Surrogate-model predictions for known or invented materials (not first-principles results).

ML-r2SCAN+rVV10 run on ML ZrS2 on a PdBi2 electrode finished: unrelaxed W_sep = 0.47 J m-2
ML-r2SCAN run on amorphous W0.51B0.34N0.15 (remark: a learned potential made the glass) finished: formation energy E_f = 0.00 eV atom⁻¹
ML-r2SCAN+rVV10 run on BL TiTeSe (remark: this method failed a lab check) finished: interlayer separation energy = 0.331 J m-2
ML-r2SCAN run on Cd2NiRh6 (P-62m, No. 189) finished: bulk modulus = 194 GPa